Machine-learning estimates, not calculations

[ML-estimated r2SCAN+rVV10] TiO2(101) [I41/amd]/cubic antiperovskite Na3OCl(110) interface: work of separation per unit area = 0.97 J m-2
[ML-estimated r2SCAN+rVV10] cubic Fe(110)/cubic CoSi(110) interface: work of separation per unit area = 3.96 J m-2
[ML-estimated r2SCAN+rVV10] trigonal Ta2C(01-11)/orthorhombic perovskite LaCrO3(100) interface (remark: this method failed a lab check: work of separation): work of separation per unit area = 2.8 J m-2
[ML-estimated r2SCAN+rVV10] trigonal ZrTe2(0001)/hexagonal Hf5Ge3(0001) interface: work of separation per unit area = 1.66 J m-2
[ML-estimated r2SCAN+rVV10] cubic VN(100)/tetragonal TmOI(001) interface (remark: this method failed a lab check: work of separation): work of separation per unit area = 0.45 J m-2
[ML-estimated r2SCAN+rVV10] hexagonal Sm(0001)/tetragonal CdZnTe2(112) [zincblende (110)] interface (remark: this method failed a lab check: work of separation): work of separation per unit area = 1.65 J m-2
[ML-estimated r2SCAN+rVV10] hexagonal Hf5Si3(10-10)/cubic Na2Se(110) interface (remark: this method failed a lab check: work of separation): work of separation per unit area = 1.32 J m-2
[ML-estimated r2SCAN+rVV10] hcp Er(10-10)/tetragonal SrHCl(001) interface (remark: this method failed a lab check: work of separation): work of separation per unit area = 0.49 J m-2
[ML-estimated r2SCAN+rVV10] I4/mcm CoSn2(110) on P63/mmc ZrNi3(10-10): work of separation per unit area = 3.33 J m-2
[ML-estimated r2SCAN+rVV10] cubic HfB12(100)/orthorhombic perovskite NaMgF3(010) interface (remark: this method failed a lab check: work of separation): work of separation per unit area = 1.11 J m-2
[ML-estimated r2SCAN+rVV10] Pd2Si(11−21)–Al3Sc(111) interface (remark: this method has passed no lab check, and failed one on pairs that react): interface separation energy = 2.85 J m-2
[ML-estimated r2SCAN+rVV10] tetragonal WSi2(001)/cubic YZn(100) interface: work of separation per unit area = 3.84 J m-2
[ML-estimated r2SCAN+rVV10] Ir(111) on InTaO4(−111) (wolframite structure) (remark: this method failed a lab check: a work of adhesion's change between two substrates): interface separation energy = 1.34 J m-2
[ML-estimated r2SCAN+rVV10] bct Pa(101)/hexagonal ScB2(11-20) interface: work of separation per unit area = 4.51 J m-2
[ML-estimated r2SCAN+rVV10] cubic CoSi2(111)/rhombohedral CuInO2(01-12) interface (remark: this method failed a lab check: work of separation): work of separation per unit area = 1.62 J m-2
[ML-estimated r2SCAN+rVV10] tetragonal FePd(001)/orthorhombic InS(010) interface (remark: this method failed a lab check: work of separation): work of separation per unit area = 2.53 J m-2